Machine-learning estimates, not calculations

| crystal | symmetry | system | theory | migration barrier [eV] |
|---|---|---|---|---|
| titanium carbide (TiC) | Fm-3m, cubic | Cd–vacancy pair moving on the C sublattice, rock-salt | ML-estimated r²SCAN | 4.64 |
| SiC | P63mc, hexagonal | Zr interstitial migration, 4H, charge state +1 | surrogate HSE | 2.36 |
| aluminum oxide (Al2O3) | C2/m, monoclinic | Re–vacancy pair moving on the Al sublattice, θ-phase, charge state -2 | ML-HSE | 3.05 |
| TiO2 | P42/mnm | Fe migration by the vacancy mechanism, rutile, on Ti's site, paired with a vacancy of Ti, charge -3 | ML-predicted HSE | 1.81 |
| hafnium oxide (HfO2) | P21/c, monoclinic | Se interstitial migration, monoclinic, charge state 0 | ML-predicted r²SCAN | 1.8 |
| GaP | F-43m | vanadium migration by the interstitial mechanism, zinc-blende, charge +3 | ML-HSE | 1.35 |
| ZrO2 | P42/nmc | Mg migration by the interstitial mechanism, tetragonal, charge +2 | ML-r²SCAN | 2.08 |
| calcium fluoride (CaF2) | Fm-3m, cubic | Bi interstitial migration, fluorite-type, charge state +5 | ML-predicted r²SCAN | 2.96 |
| cadmium telluride (CdTe) | F-43m, cubic | S interstitial migration, zinc-blende, charge state 0 | surrogate r²SCAN | 0.56 |
| HfSiO4 | I41/amd, tetragonal | S interstitial migration, zircon-type, charge state 0 | estimated r²SCAN | 0.43 |
| Si2N2O | Cmc21 | Cu migration by the interstitial mechanism, orthorhombic, charge -1 | estimated r²SCAN | 0.42 |
| yttrium fluoride (YF3) | Pnma, orthorhombic | Sn interstitial migration, orthorhombic, charge state 0 | estimated r²SCAN | 0.8 |